# Values estimated by a neural network for real and hypothetical materials (not calculations)

ML-DFT-r2SCAN gives TaVO5 (No. 14) an electronic permittivity of 4.49. ML-r2SCANh gives NaSO3Br (No. 12) an electronic permittivity of 2.34.